Ti7V10Mo7W6 [Immm] / ML-r²SCAN / reflectivity (550 nm): 57.1 %
LaZn$_3$ intermetallic [Pm$\bar{3}$n] / ML-r²SCAN / reflectivity (550 nm): 65.8 %
ordered Zr$_{0.5}$Ti$_{0.5}$Rh$_2$Zn [P4/mmm] / ML-r²SCAN / reflectivity (550 nm): 44.5 %
Ga4CoIn [C2/c] / ML-r²SCAN / reflectivity (550 nm): 64.6 %
Sr$_2$Ag$_2$Ge (strontium silver germanide) [C2/m] / ML-r²SCAN / reflectivity (550 nm): 52.3 %
Sc$_2$MnSi$_3$ (scandium manganese silicide) [P31m] / ML-r²SCAN / reflectivity (550 nm): 48.6 %
YPd$_9$Te$_2$ (yttrium palladium telluride) [P4/mmm] / ML-r²SCAN / reflectivity (550 nm): 54.5 %
TiVCrCo3SbTe6 [P1] / ML-r²SCAN / reflectivity (550 nm): 43.4 %
Zn$_5$Hg intermetallic [C2/c] / ML-r²SCAN / reflectivity (550 nm): 78.3 %
Ca4Pt3Pd [Pmm2] / ML-r²SCAN / reflectivity (550 nm): 47.2 %
NiNb2Pd [P4mm] / ML-r²SCAN / reflectivity (550 nm): 59.9 %
CePdRh$_2$In$_4$ intermetallic [Amm2] / ML-r²SCAN / reflectivity (550 nm): 51.4 %
SrCo2Pa9 [P6/mmm] / ML-r²SCAN / reflectivity (550 nm): 66.6 %
SrY3Zn4 [P4/mmm] / ML-r²SCAN / reflectivity (550 nm): 49.5 %
ScSb2P [P4mm] / ML-r2SCAN+rVV10 / reflectivity (550 nm): 56.9 %
Y$_4$MgPd$_5$ intermetallic [P4/mmm] / ML-r²SCAN / reflectivity (550 nm): 53.6 %